Estimated by a model fitted to DFT

With estimated r2SCAN+rVV10, we obtain for Sr<sub>2</sub>Ru<sub>3</sub>O<sub>10</sub>(100) grown on ScAl<sub>3</sub>(110) a work per unit area to separate the interface into two free surfaces of 3.5 J m⁻².

Calculations on Th(100) grown on Yb<sub>3</sub>Si<sub>5</sub>(10-11) with estimated r2SCAN+rVV10 yield a work per unit area to separate the interface into two free surfaces of 2.5 J m⁻².

With estimated r2SCAN+rVV10, we obtain for YGe<sub>3</sub>(010) grown on YOF(0001) (remark: this method failed a lab check: work of separation) a work per unit area to separate the interface into two free surfaces of 0.9 J m⁻².

With estimated r2SCAN+rVV10, we obtain for Ti<sub>3</sub>AlN(100) grown on CuAl<sub>2</sub>(110) a work per unit area to separate the interface into two free surfaces of 2.6 J m⁻².

Calculations on Al(111) on Ga-ended Ti2GaC(0001) (211 MAX structure) with estimated r2SCAN+rVV10 (remark: this method has passed no lab check, and failed one on pairs that react) yield a reversible work per unit area to separate the interface into two free surfaces of 2.1 J m⁻².

Calculations on P63/mmc NbSe2(0001) on Fm-3m TbN(100) with estimated r2SCAN+rVV10 (remark: this method failed a lab check: work of separation) yield a work per unit area to separate the interface into two free surfaces of 1 J m⁻².

Calculations on Ba<sub>3</sub>V<sub>2</sub>O<sub>8</sub>(0001) grown on SnSe<sub>2</sub>(0001) with estimated r2SCAN+rVV10 yield a work per unit area to separate the interface into two free surfaces of 0.3 J m⁻².

Calculations on Fm-3m Au(100) on F-43m ScAuSn(100) with estimated r2SCAN+rVV10 (remark: this method failed a lab check: work of separation) yield a work per unit area to separate the interface into two free surfaces of 2.5 J m⁻².

With estimated r2SCAN+rVV10, we obtain for TaC(100) grown on ZrRu(110) a work per unit area to separate the interface into two free surfaces of 3.4 J m⁻².

Calculations on P63/mmc V2GaC(0001) on P63mc Ru7B3(0001) with estimated r2SCAN+rVV10 yield a work per unit area to separate the interface into two free surfaces of 6 J m⁻².

Calculations on Ru<sub>2</sub>Si(010) grown on MgMoN<sub>2</sub>(0001) with estimated r2SCAN+rVV10 (remark: this method failed a lab check: work of separation) yield a work per unit area to separate the interface into two free surfaces of 2.2 J m⁻².

With estimated r2SCAN+rVV10, we obtain for Ti<sub>2</sub>InN(10-10) grown on 1T'-MoTe<sub>2</sub>(001) a work per unit area to separate the interface into two free surfaces of 0.8 J m⁻².

Calculations on Im-3m Nb(111) on Pm-3m CuAu3(110) with estimated r2SCAN+rVV10 yield a work per unit area to separate the interface into two free surfaces of 4.2 J m⁻².

Calculations on SnNb<sub>2</sub>O<sub>6</sub>(001) grown on SnO<sub>2</sub>(101) with estimated r2SCAN+rVV10 yield a work per unit area to separate the interface into two free surfaces of 1.7 J m⁻².

With estimated r2SCAN+rVV10, we obtain for Ru(0001) grown on WTe<sub>2</sub>(001) a work per unit area to separate the interface into two free surfaces of 1.7 J m⁻².

Calculations on Li<sub>2</sub>S(111) grown on Ag<sub>2</sub>SiS<sub>3</sub>(10-1) with estimated r2SCAN+rVV10 yield a work per unit area to separate the interface into two free surfaces of 0.4 J m⁻².